Zn0.3125Cd0.6875Te/InSb on Zn0.375Cd0.625Te(001) by ML-HSE06+SOC (remark: this method failed a lab check) -> hole barrier from the first layer into the second -0.79 eV
Cd$_{0.5625}$Mg$_{0.4375}$Te/Hg$_{0.5}$Mg$_{0.5}$S$_{0.25}$Te$_{0.75}$ heterojunction (substrate: CdTe(110)) by ML-HSE06+SOC (remark: this method failed a lab check) -> hole barrier from the first layer into the second -0.16 eV